Within ML-r²SCAN, ThSn2GeO8 in I-42m is found to have a hole mass of 2.9 m_e.